Surrogate-model predictions for real and hypothetical materials:

ML-r2SCAN predicts that LaEu3O6 (space group Ia-3) (remark: without LO-TO splitting) has a highest-frequency Γ mode without LO–TO splitting of 530 1/cm.
ML-r²SCAN+rVV10 predicts that RbBa6Sc3HCl23 (space group Pmn21) (remark: without LO-TO splitting) has a highest-frequency Γ mode without LO–TO splitting of 957 1/cm.
ML-r²SCAN+U gives K2Al(H2P2O7)2·2H2O (space group P-1) (remark: without LO-TO splitting) a highest-frequency Γ mode without LO–TO splitting of 3559 1/cm.
ML-r²SCAN+U+rVV10 predicts that NiV2F12 (space group P21) (remark: without LO-TO splitting) has a highest-frequency Γ mode without LO–TO splitting of 797 1/cm.